Surrogate-model predictions for materials that may not exist (not simulated directly).

Q: What does ML-HSE06 + SOC give for the junction between SiGe (31.25% Ge) and SiGe (68.75% Ge) on a (110) Si₀.₅Ge₀.₅ substrate (remark: this method failed a lab check)?
A: The conduction band offset of Si₀.₃₁₂₅Ge₀.₆₈₇₅ with respect to Si₀.₆₈₇₅Ge₀.₃₁₂₅ is 0.18 eV.

Q: What does ML-HSE06 + SOC give for the junction between AlAs and AlGaP (56.25% Al) on a (001) In₀.₂₅Al₀.₇₅Sb substrate (remark: this method failed a lab check)?
A: The conduction band offset of Al₀.₅₆₂₅Ga₀.₄₃₇₅P with respect to AlAs is -0.30 eV.